{"compound": "NbHfGd₃SO₁₂", "space_group": "Pnma, orthorhombic", "method": "ML-r2SCAN meta-GGA", "remark": "without LO-TO splitting", "highest phonon wavenumber at q = 0 (without LO–TO splitting) [cm⁻¹]": 1009}
{"compound": "CuZr₆O", "space_group": "P1̄, triclinic", "method": "ML-r2SCAN meta-GGA", "remark": "without LO-TO splitting", "highest phonon wavenumber at q = 0 (without LO–TO splitting) [cm⁻¹]": 387}
{"compound": "Ni₄Sm₃P₃H₂O₁₇", "space_group": "P1̄, triclinic", "method": "ML-r2SCAN+U", "remark": "without LO-TO splitting", "highest phonon wavenumber at q = 0 (without LO–TO splitting) [cm⁻¹]": 3194}
{"compound": "WTlOCl₄", "space_group": "C2/m, monoclinic", "method": "ML-r2SCAN+U", "remark": "without LO-TO splitting", "highest phonon wavenumber at q = 0 (without LO–TO splitting) [cm⁻¹]": 682}
{"compound": "Sn₂Lu₂S₅", "space_group": "C2/m, monoclinic", "method": "ML-r2SCAN+rVV10", "remark": "without LO-TO splitting", "highest phonon wavenumber at q = 0 (without LO–TO splitting) [cm⁻¹]": 294}
{"compound": "TaNb₇C₈", "space_group": "Fm3̄m, cubic", "method": "ML-r2SCAN meta-GGA", "remark": "without LO-TO splitting", "highest phonon wavenumber at q = 0 (without LO–TO splitting) [cm⁻¹]": 667}
{"compound": "Ca2Si5O12", "space_group": "P212121", "method": "ML-r2SCAN meta-GGA", "remark": "without LO-TO splitting", "highest phonon wavenumber at q = 0 (without LO–TO splitting) [cm⁻¹]": 1185}
{"compound": "PtTb₂H₄", "space_group": "I4/mmm, tetragonal", "method": "ML-r2SCAN meta-GGA", "remark": "without LO-TO splitting", "highest phonon wavenumber at q = 0 (without LO–TO splitting) [cm⁻¹]": 1615}